Estimated by a model fitted to DFT

{"compound": "P-6m2 MoP(0001) on Fm-3m KBr(100)", "method": "estimated r²SCAN+rVV10", "remark": "this method failed a lab check: work of separation", "ideal work of separation (W_sep) [J m-2]": 0.56}
{"compound": "BiOF(001) [P4/nmm]/Sr2Si(001) [Pnma] stack", "method": "estimated r²SCAN+rVV10", "ideal work of separation (W_sep) [J m-2]": 0.81}
{"compound": "SrMg(110) [Pm-3m]/Ta(100) [Im-3m] stack", "method": "estimated r²SCAN+rVV10", "ideal work of separation (W_sep) [J m-2]": 2}
{"compound": "CuS2(110) [Pa-3]/PtSb(10-10) [P6_3/mmc] stack", "method": "estimated r²SCAN+rVV10", "ideal work of separation (W_sep) [J m-2]": 0.73}
{"compound": "Hf(0001) [P6_3/mmc]/ThRh3(100) [Pm-3m] stack", "method": "estimated r²SCAN+rVV10", "ideal work of separation (W_sep) [J m-2]": 5.97}
{"compound": "P6/mmm ZrB2(10-11) on F-43m YNiBi(110)", "method": "estimated r²SCAN+rVV10", "remark": "this method failed a lab check: work of separation", "ideal work of separation (W_sep) [J m-2]": 2.32}
{"compound": "MoP2(010) [Cmc2_1]/BeSe(110) [F-43m] stack", "method": "estimated r²SCAN+rVV10", "remark": "this method failed a lab check: work of separation", "ideal work of separation (W_sep) [J m-2]": 0.34}
{"compound": "Nd2O3(0001) [P-3m1]/Nd2O2Se(0001) [P-3m1] stack", "method": "estimated r²SCAN+rVV10", "ideal work of separation (W_sep) [J m-2]": 2.29}